Properties predicted by machine learning for possibly hypothetical materials.

Crystal, Space group, Case, Functional, IP [eV]
Hg2S2O7, I-42m, "(112) surface, from the bulk band edges", ML-r2SCAN, 7.68